Machine-learning estimates, not calculations

| formula | theory | work per unit area to separate the interface into two free surfaces [J/m2] |
|---|---|---|
| rutile IrO$_2$ (101) on tetragonal TiH$_2$ (101) | surrogate r2SCAN+rVV10 | 4.27 |